Estimates, from a fitted model

For each compound: ML-estimated Debye temperature [kelvin]; ML-estimated average atomic volume [Å^3]; ML-estimated total thermal conductivity [W/m·K]; ML-estimated bulk modulus K [GPa]; ML-estimated Young's modulus E [GPa]
Er₂BRh₃ is 320 15.72 20.2 170 180
RhIrBi is 207 17.29 7.9 180 141
Nb0.78Mo0.22B2 is 838 8.86 68 290 536
BaGeTi₂ is 238 24.2 2.72 45 69
Ni₂TaB₂ is 484 9.83 25.7 280 348
Cu1.11Mn0.882Zn0.018As0.99 is 260 14.98 3.93 79 83
Sc2Ti3Si2Pt5 is 326 15.88 3.63 190 211
FeAs₁.₈₂S₀.₁₈ is 474 15.27 5.4 120 244
ZnIn2Se3.41S0.59 is 212 26.3 2.32 40 51
Zr₂Fe₀.₈₆Pt₀.₁₄ is 260 19.07 6.9 110 85
Mg₃K₂SiSb₄ is 210 30.6 2.04 29 34.7
Ba2HgIr4Ge4 is 219 20.8 4.56 100 115
Ag₂CdI₄ (silver cadmium iodide) is 91.0 36.6 0.328 13 14.3
hexagonal ZnCaSi (P6₃/mmc, No. 194) is 401 21.3 4.03 59 99
Na₂MgGeSe₄ is 218 24.1 0.96 29 34.0
orthorhombic Lu₀.₂₇Sc₀.₇₃MnSi (Pnma, No. 62) is 432 16.38 4.07 110 177
SmGa4Zn is 309 19.04 19.6 73 103
PdBi₃Mn is 112 25.3 7.9 46 32.0
Cr₂YBa₃O₉ is 367 15.22 1.84 100 118
hexagonal Li₀.₈₈Nb₃N₃.₇O₀.₃ (P6₃/mcm, No. 193) is 503 10.43 14.3 250 330
CuTa₂Ba₃O₉ is 366 13.65 2.54 140 182
ErGe₁₂Pt₄ is 210 18.39 7.4 130 65
Mo1.92Ti0.08S3 is 370 16.96 4.50 100 139
SnLi₂EuSe₄ is 208 24.9 1.42 35 45.4
VLi₃Ba₂O₆ is 380 13.47 1.66 71 92
V₀.₁₂Ta₀.₈₈ is 252 17.63 32.6 190 174
RuZrC₂ is 555 11.40 22.8 260 322
Bi₆V₆Y is 227 21.7 1.94 72 99
LiSrP is 384 22.0 3.54 46 85
Au0.54Pt0.46Te2 is 186 26.0 1.46 52 67
Al₇Pt₂Ce is 364 17.76 21.4 110 160
orthorhombic PrSi₁.₉Os₁.₁C (Cmcm, No. 63) is 385 15.69 17.7 160 217